## amorphous 71ZnO·15.5Ga₂O₃·13.5B₂O₃
ML-r2SCAN+rVV10 results
remark: a learned potential made the glass
ΔE_f: -1.91 eV/atom

## K2Ba3HgAs2S2 (P-3m1), neutral S vacancy, S-rich
ML-r2SCAN results
E_f: 4.93 eV